These calculated values have been blurred a little, so none is exact

We ran approximate DFT-HSE06 on the complex formed by substitutional S on the O site and a missing Hf atom (S(O)–V(Hf)) in monoclinic hafnium oxide (remark: S_O–v_Hf(0) can rearrange into a lower defect; S_O–v_Hf can rearrange into a lower defect; the host may rearrange around v_Hf(0)) and found that its binding energy of the complex (energy released on pairing) for neutral defects is 6.22 eV.
When the complex formed by substitutional O on the N site and substitutional Si on the Ga site (O(N)–Si(Ga)) in wurtzite gallium nitride is calculated with approximate DFT-HSE06, the transition level (+2/0) below E_c is 0.17 eV.
We ran approximate DFT-HSE06 on the complex formed by substitutional Cl on the O site and interstitial O (Cl(O)–O(i)) in m-zirconia and found that its transition level (+1/-1) above E_v is 2.08 eV.
We ran approximate DFT-HSE06 on the complex formed by substitutional Al on the Si site and substitutional As on the Si site (Al(Si)–As(Si)) in 4H-silicon carbide and found that its binding energy of the complex (energy released on pairing) for p-type limit, E_F = E_v is 0.62 eV.
We ran approximate DFT-HSE06 on the complex formed by substitutional Al on the B site and substitutional C on the B site (Al(B)–C(B)) in hexagonal boron nitride (remark: some electrons of Al_B–C_B(-2) may be the host's own; the host may rearrange around Al_B–C_B(-2); some electrons of Al_B(-2) may be the host's own) and found that its binding energy of the complex (energy released on pairing) for (Al(B)-C(B))^-2 from Al(B)^-2 + C(B)^0 is 0.89 eV.